Estimated by a model fitted to DFT

{"compound": "zinc-blende GaSb", "system": "nearest-neighbour configuration of the Ga_Sb substitutional defect and substitutional Zr on the Ga site", "method": "estimated HSE06", "remark": "shallow levels aren't counted", "transition level below conduction band (0/-1) [eV]": 0.71}
{"compound": "monoclinic ZrO2", "space_group": "P21/c", "system": "Li on Zr's site next to interstitial Cu", "method": "estimated HSE06", "remark": "shallow levels aren't counted", "charge transition level (0/-1) below the conduction band minimum [eV]": 3.78}
{"compound": "C", "space_group": "Fd-3m", "system": "N on C's site next to W on C's site", "method": "ML-predicted HSE06", "remark": "shallow levels aren't counted", "+2/+1 level below the conduction band minimum [eV]": 4.31}
{"compound": "zinc-blende BN", "system": "Ba on B's site next to Li on B's site", "method": "surrogate HSE06", "remark": "shallow levels aren't counted", "transition level below conduction band (-1/-2) [eV]": 3.11}